Estimated by a model fitted to DFT

formula	space group	system	theory	result
alpha-quartz SiO2	-	C interstitial paired with a K interstitial	surrogate HSE06	binding energy of the -1 complex 3.6 eV
InGaZnO4	P2/m	single W atom replacing In and W at a site normally held by Ga side by side, an ordered alloy	surrogate HSE06	fixed-charge binding energy (q = +4) -0.87 eV
C	Fd-3m	complex of P at a site normally held by C and interstitial H at nearest-neighbour separation	surrogate HSE06	complex binding energy for total charge +1 -0.22 eV
bulk 2H-MoS2	-	Ga atom occupying a S site beside Cl in place of one S atom	ML-predicted HSE06	complex binding energy with E_F at mid-gap 0.62 eV